Estimated by a model fitted to DFT

Crystal  Theory  Interface separation energy [J/m²]
Li2PdO2(001)/Ba2ZnO3(001) junction  ML-r²SCAN+rVV10  0.8